Estimated by a model fitted to DFT

2H-WSe2 in P63/mmc, La replacing a W atom beside C at a Se site | surrogate HSE06 | binding energy (positive if they attract) (Fermi level at mid-gap): 0.64 eV